All results below come from a machine-learned surrogate that estimates what the named method would give; none is a calculation or measurement. Some random noise has been added.

Entry for SiGe (F-43m) containing the vanadium interstitial and interstitial Pt as nearest neighbours: ML-estimated HSE06 binding energy (energy released when two neutral defects form a neutral pair) = 0.6 eV.
Within the ML-estimated HSE06 approximation, the pair binding strength (energy by which the neutral pair lies below its separate neutral constituents) for monolayer WS2 containing an extra W atom on the monolayer and the Pd-on-W substitution as nearest neighbours takes the value 5.0 eV.
The entry for substitutional Cd on the Si site in the first coordination shell of the Ba-on-Si substitution in SiGe records the ML-estimated HSE06 binding energy (drop in energy from two distant neutral defects to one neutral pair) as 0.7 eV.
The segregation energy per atom (most stable interface position minus a position inside the semiconductor) for an interface between Y2In (relaxed from COD 1539401) and Si(111) containing the Mo_i defect (remark: an idealized interface), according to ML-estimated r2SCAN, is -1.4 eV.
